{"formula": "cubic BaTaF₇", "sg": "No. 205", "case": "Zn-on-Ta substitution", "xc": "ML-DD-RSH-CAM", "remark": "further charges may be stable", "transition level above valence band (0/-1) [eV]": 4.46}
{"formula": "InGaAs (87.5% In)/AlGaP (18.75% Al) interface (substrate: InP(001))", "xc": "ML-HSE06 + SOC", "remark": "this method failed a lab check", "hole barrier from the first layer into the second [eV]": 0.27}
{"formula": "monoclinic Sr₃In₂P₄", "sg": "No. 15", "case": "300 K", "xc": "ML-r2SCAN+rVV10", "isotopically pure lattice thermal conductivity [W/(m K)]": 1.87}
{"formula": "P-31m BaSb2O6(11-20) on Fd-3m YPt2(111)", "xc": "ML-r2SCAN+rVV10", "remark": "this method failed a lab check", "work of separation [J/m²]": 3.95}
{"formula": "face-centered cubic Pt", "case": "Ti at infinite dilution", "xc": "ML-r2SCAN", "heat of solution from its element [eV]": -4.15}
{"formula": "Cd2SiS4", "sg": "Pmma", "case": "at 300 K", "xc": "ML-r2SCAN", "isotopically pure lattice thermal conductivity [W/(m K)]": 2.80}
{"formula": "tetragonal Ag₂ZnGeS₄", "sg": "No. 82", "xc": "ML-r2SCAN and r2SCAN+rVV10", "electronic permittivity": 6.43}
{"formula": "Zn in Ag at 700 K", "xc": "ML-r2SCAN", "free energy of segregation to grain boundaries [eV]": -0.14}